Estimates for ideal, clean interfaces

With ML-predicted r²SCAN+rVV10, we obtain for NiSi (001) (Pnma) covered by Li (111) (Im-3m) a work of separation of 2.44 J/m2.
Calculations on Cu2CdSiS4 (010) (Pmn2_1) covered by NdCd (100) (Pm-3m) with ML-predicted r²SCAN+rVV10 (remark: this method failed a lab check: work of separation) yield a work of separation of 2.32 J/m2.
Calculations on NbSb2 (20-1) (C2/m) covered by Al (111) (Fm-3m) with ML-predicted r²SCAN+rVV10 yield a work of separation of 1.36 J/m2.
Calculations on Si (110) (Fd-3m) covered by CdZnTe2 (100) (P-4m2) [zincblende (110)] with ML-predicted r²SCAN+rVV10 yield a work of separation of 1.29 J/m2.
Calculations on TaN (10-10) (P-6m2) covered by CoGa3 (100) (P4_2/mnm) with ML-predicted r²SCAN+rVV10 yield a work of separation of 1.75 J/m2.
Calculations on ZnIn2Se4 (001) (I-4) covered by SrZrO3 (010) (Pnma) with ML-predicted r²SCAN+rVV10 yield a work of separation of 1.05 J/m2.
With ML-predicted r²SCAN+rVV10, we obtain for Rb2Se3 (110) (Cmc2_1) covered by Cu (111) (Fm-3m) (remark: this method failed a lab check: work of separation) a work of separation of 0.97 J/m2.
With ML-predicted r²SCAN+rVV10, we obtain for the Pd (001)/rutile-structured ZnF2 (110) interface (remark: this method failed a lab check: a work of adhesion's change between two substrates) a work of separation of 0.75 J/m2.
Calculations on ErNiSb (110) (F-43m) covered by Ag (110) (Fm-3m) with ML-predicted r²SCAN+rVV10 (remark: this method failed a lab check: work of separation) yield a work of separation of 1.86 J/m2.
With ML-predicted r²SCAN+rVV10, we obtain for CaHBr (001) (P4/nmm) covered by InSb (110) (F-43m) a work of separation of 0.16 J/m2.
With ML-predicted r²SCAN+rVV10, we obtain for CeO2 (110) (Fm-3m) covered by HfMo2 (110) (Fd-3m) (remark: this method failed a lab check: work of separation) a work of separation of 3.49 J/m2.
With ML-predicted r²SCAN+rVV10, we obtain for P42/mnm IrO2(101) on P63/mmc ZrNi3(10-10) a work of separation of 4.23 J/m2.
With ML-predicted r²SCAN+rVV10, we obtain for I4/mmm NbPd3(112) on P21/c Bi2O3(010) (remark: this method failed a lab check: work of separation) a work of separation of 1.51 J/m2.
Calculations on MgGeP2 (100) (I-42d) covered by CoCr2O4 (111) (Fd-3m) with ML-predicted r²SCAN+rVV10 yield a work of separation of 1.7 J/m2.
With ML-predicted r²SCAN+rVV10, we obtain for Hf3Ge2 (111) (P4/mbm) covered by ScPt3 (100) (Pm-3m) a work of separation of 4.64 J/m2.
Calculations on NiAl(110) on ScB2(10−11) (aluminium diboride structure) with ML-predicted r²SCAN+rVV10 (remark: this method has passed no lab check, and failed one on pairs that react) yield a work of separation of 3.06 J/m2.
Calculations on SnS (100) (Pnma) covered by Pd3Te2 (110) (Cmcm) with ML-predicted r²SCAN+rVV10 (remark: this method failed a lab check: work of separation) yield a work of separation of 0.66 J/m2.
With ML-predicted r²SCAN+rVV10, we obtain for Fm-3m BaSe(100) on Fm-3m LuN(100) a work of separation of 0.54 J/m2.
Calculations on Nb4N5 (100) (I4/m) covered by Mo5Ge3 (100) (I4/mcm) with ML-predicted r²SCAN+rVV10 yield a work of separation of 2.02 J/m2.
Calculations on BeO (0001)A (P6_3mc) covered by BaAgP (0001) (P6_3/mmc) with ML-predicted r²SCAN+rVV10 yield a work of separation of 0.83 J/m2.
With ML-predicted r²SCAN+rVV10, we obtain for ThO2 (111) (Fm-3m) covered by Au (100) (Fm-3m) (remark: this method failed a lab check: work of separation) a work of separation of 0.83 J/m2.
With ML-predicted r²SCAN+rVV10, we obtain for Ir (110) (Fm-3m) covered by Fe (110) (Im-3m) a work of separation of 5.19 J/m2.
Calculations on OsSb2 (010) (Pnnm) covered by SnSe2 (0001) (P-3m1) with ML-predicted r²SCAN+rVV10 yield a work of separation of 0.32 J/m2.
Calculations on Nb3Au (100) (Pm-3n) covered by Mg (0001) (P6_3/mmc) with ML-predicted r²SCAN+rVV10 yield a work of separation of 2.51 J/m2.